Machine-learning estimates, not calculations

Calculations on Ni at an interstitial site neighboring vanadium at an interstitial site in GaAs with ML-estimated DFT-HSE06 yield a pair binding energy for (Ni_i–vanadium_i)^{••} formed from Ni_i^{×} + vanadium_i^{••} (positive = bound) of 0.22 eV.

With estimated DFT-HSE06, we obtain for C at an interstitial site neighboring H at an interstitial site in GaN a pair binding energy for (C_i–H_i)^{×} formed from C_i′ + H_i^{•} (positive = bound) of 2.42 eV.

Calculations on Ge on Si's site next to interstitial H in 4H-SiC [P63mc] with surrogate DFT-HSE06 yield a pair binding energy for (Ge_Si–H_i)′ formed from Ge_Si^{×} + H_i′ (positive = bound) of -0.02 eV.

Calculations on K on the Hf site neighboring H at an interstitial site in baddeleyite-type HfO2 with ML-DFT-HSE06 yield a pair binding energy for (K_Hf–H_i)^{•} formed from K_Hf^{×} + H_i^{•} (positive = bound) of 0.5 eV.

With estimated DFT-r2SCAN, we obtain for migration of the As interstitial in θ-Al2O3 (q = +5) a migration barrier of 2.21 eV.

Calculations on As on the Al site neighboring Ca on the Al site in AlN with ML-DFT-HSE06 yield a pair binding energy for neutral pair from neutral constituents (positive = bound) of 2.9 eV.

Calculations on Fe on the Ga site neighboring Cu at an interstitial site in β-Ga2O3 [C2/m, #12] with ML-predicted DFT-HSE06 yield a pair binding energy for (Fe_Ga–Cu_i)^{•} formed from Fe_Ga^{×} + Cu_i^{•} (positive = bound) of 0.19 eV.

Calculations on Ag on the Si site neighboring P on the Si site in α-quartz SiO2 with surrogate DFT-HSE06 (remark: shallow levels aren't counted) yield an ε(-/2-) − Ev of 3.59 eV.

With ML-DFT-HSE06, we obtain for La on the Zr site neighboring Li on the Zr site in monoclinic ZrO2 (remark: shallow levels aren't counted) an ε(+/0) − Ev of 0.59 eV.

Calculations on substitutional As neighboring F at an interstitial site in diamond (C) with ML-DFT-HSE06 yield a pair binding energy for neutral pair from neutral constituents (positive = bound) of 5.98 eV.

With ML-DFT-HSE06, we obtain for C on the In site neighboring Be at an interstitial site in InP a pair binding energy for (C_In–Be_i)^{•••} formed from C_In^{•} + Be_i^{••} (positive = bound) of 0.17 eV.

With surrogate DFT-HSE06, we obtain for substitutional Pd neighboring Ni at an interstitial site in Si (remark: shallow levels aren't counted) an acceptor ionization energy (0/-) of 0.83 eV.

Calculations on F on the As site neighboring Nb on the In site in CuAu-I ordered In0.5Ga0.5As [P-4m2, #115] (an ordered alloy) with estimated DFT-HSE06 yield a pair binding energy for (F_As–Nb_In)^{×} formed from F_As^{×} + Nb_In^{×} (positive = bound) of 0.68 eV.

Calculations on F at an interstitial site neighboring Ni at an interstitial site in zircon-type HfSiO4 with estimated DFT-HSE06 yield a pair binding energy for (F_i–Ni_i)′ formed from F_i′ + Ni_i^{×} (positive = bound) of 0.41 eV.

With ML-predicted DFT-HSE06, we obtain for migration of the N interstitial in ordered ferroelectric Hf0.5Zr0.5O2 (q = -1) a migration barrier of 1.11 eV.